# Neural-network predictions for known or invented materials (not simulated directly)

- Mg5Cd5Se4Te6 (C2/c): ML-r2SCAN+rVV10 crystal density 4.8 g cm⁻³
- SrGa2F8 (C2/c): ML-r2SCAN+U crystal density 4.3 g cm⁻³
- Tl2Sn3Se3S3 (P2_1/m): ML-r2SCAN+rVV10 crystal density 6.2 g cm⁻³
- Cs3Zn2F7 (I4/mmm): ML-r2SCAN+U crystal density 5.3 g cm⁻³
- NaBaSr2GaSbAsTe2 (P2_1/c): ML-r2SCAN+rVV10 crystal density 4.7 g cm⁻³
- CuBeGaSe3 (Cm): ML-r2SCAN+rVV10 crystal density 5.3 g cm⁻³
- ZrTc4Cu2 (P4_2/mnm): ML-r2SCAN meta-GGA crystal density 10 g cm⁻³
- Sc3MgO (Cm): ML-r2SCAN meta-GGA crystal density 3.1 g cm⁻³